SrBi2TaO8 [Cmmm]; ML-r2SCAN meta-GGA; resistivity × MFP along the best axis 24.7 ×10⁻¹⁶ Ω m²
BaMg7Al7Au19 [Pbam]; ML-r2SCAN meta-GGA; resistivity × MFP along the best axis 12.9 ×10⁻¹⁶ Ω m²